Estimates, from a fitted model

For each compound: ML-estimated melting point [K]; ML-estimated enthalpy of formation [eV/atom]; ML-estimated bulk modulus [GPa]; ML-estimated Debye temperature [kelvin]; ML-estimated total thermal conductivity [W/(m K)]
cubic LiPt3 [Pm-3m] | 1700 -0.36 200 270 56
I12ScYb3 | 960 -1.49 14.3 110 0.68
CdGa2Cl8 | 460 -1.38 12.5 160 0.9
CuFe2Se3I | 990 -0.37 29.4 190 2.2
BaSc2 | 1200 -0.03 26.2 190 5.2
AsPbS3 | 830 -0.30 30.7 190 0.78
CsMgB2I3Cl6 | 440 -1.28 9.7 120 0.56
B3Pb5F19 | 700 -2.69 31.4 190 1.0
V0.16Ta0.84 | 2600 -0.01 187 250 35
V3F7 | 1400 -3.14 85 420 3.4
Rb6SmCl9 | 990 -2.36 15.4 160 0.72
GdSbS4 | 1300 -1.08 50 250 1.3
LiIn2S3Br | 1100 -1.04 34.6 230 1.5
SrCo | 980 0.08 24.2 160 5.4
Mn3(SeO4)2 | 1200 -1.55 66 360 2.1
La3Si11 | 1500 -0.42 86 410 22